Estimated by a model fitted to DFT

Calculations on trigonal CaSb2O6(10-12)/rhombohedral Ca2PI(0001) with ML-r2SCAN+rVV10 yield a work of separation W_sep of 0.3 J m-2. With ML-r2SCAN+rVV10, we obtain for tetragonal Ba2Nb5O9(001)/cubic HfN(100) a work of separation W_sep of 1.5 J m-2. Calculations on fcc Co(100)/hexagonal MoC(10-10) with ML-r2SCAN+rVV10 yield a work of separation W_sep of 5.1 J m-2. Calculations on P-3m1 TiTe2(0001) on I4/mmm Tb2O2Te(101) with ML-r2SCAN+rVV10 (remark: this method failed a lab check: work of separation) yield a work of separation W_sep of 0.5 J m-2. Calculations on ZnWO4(010) covered by In(101) with ML-r2SCAN+rVV10 (remark: this method failed a lab check: a work of adhesion's change between two substrates) yield a work of separation W_sep of 0.5 J m-2. Calculations on C-type Lu2O3(110)/C-type Dy2O3(110) with ML-r2SCAN+rVV10 yield a work of separation W_sep of 2.9 J m-2. With ML-r2SCAN+rVV10, we obtain for orthorhombic ZrSi(010)/cubic YIr2(100) a work of separation W_sep of 4.3 J m-2. With ML-r2SCAN+rVV10, we obtain for trigonal HfS2(0001)/zinc-blende ZnTe(100) a work of separation W_sep of 0.3 J m-2. With ML-r2SCAN+rVV10, we obtain for hexagonal WN(0001)/tetragonal CoSn2(100) a work of separation W_sep of 2.8 J m-2. Calculations on rhombohedral Ni3C(10-14)/cubic ZrN(100) with ML-r2SCAN+rVV10 yield a work of separation W_sep of 3.4 J m-2. With ML-r2SCAN+rVV10, we obtain for P-6m2 TaN(10-10) on Fd-3m Ge(110) (remark: this method failed a lab check: work of separation) a work of separation W_sep of 1.2 J m-2. Calculations on cubic Ca(100)/α-Mg3Sb2(0001) with ML-r2SCAN+rVV10 (remark: this method failed a lab check: work of separation) yield a work of separation W_sep of 1.4 J m-2.